Estimates, from a fitted model

For each compound: ML-estimated highest Γ-point phonon frequency [THz]; ML-estimated bulk modulus B [GPa]; ML-estimated Young's modulus [GPa]
CuP<sub>2</sub>O<sub>4</sub> | 35 31 44.5
AgAuTe<sub>5</sub> | 4.9 37 47.2
Rb<sub>3</sub>Li<sub>2</sub>Y<sub>2</sub>Zn<sub>3</sub>F<sub>17</sub> | 17 48 62
Ca<sub>0.91</sub>Fe<sub>0.09</sub>O | 14 120 174
Rb<sub>3</sub>MnN<sub>3</sub> | 33 28 31.9
OGe | 17 40 74
orthorhombic chromium hexafluoride (CrF<sub>6</sub>) (space group #62) | 26 11 18.8
NaAsP2S7 | 18 16 23.3
KSrN | 11 41 44.1
SrVP<sub>4</sub>S<sub>12</sub> | 19 21 27.4
CdBi<sub>2</sub>WO<sub>6</sub> | 23 90 100
rhombohedral LuGeO (space group #166) | 15 110 148
NaIrSi<sub>2</sub>Bi<sub>6</sub> | 11 47 41.2
MnGeS3 | 13 36 53
Cs2Sn0.75Si0.25S3 | 16 16 17.0
Cd<sub>2</sub>BN<sub>2</sub>F | 48 100 73